Pu₃La (R3̄m, No. 166) by ML-r2SCAN → elastic constant C12 18 GPa
V₄O₂Mn₃ (P3̄m1, No. 164) by ML-r2SCAN → best-axis ρλ 15 ×10⁻¹⁶ Ω m²
Ca2InMg2 (Cmmm) by ML-r2SCAN → imaginary dielectric function ε_2 (interband only) at 0.5 eV 53
Mo4Co3 (P6/mmm) by ML-r2SCAN → volume-normalised absorption cross-section of a small spherical particle in water over 700–1350 nm 2.8 μm²/μm³
BaCaGe2 (Pnma) by ML-r2SCAN → Pugh's ratio B/G 1.4
SnTlLiF₆ (P312, No. 149) by ML-r²SCAN shifted to the HSE06 gap → V_d 41
Ca3Zn9In2 (Immm) by ML-r2SCAN → optical dielectric constant (real part, 633 nm) -15
Rh₇Cr (Fm3̄m, No. 225) by ML-r2SCAN → spin polarization ratio at the Fermi energy (absolute value) 2 %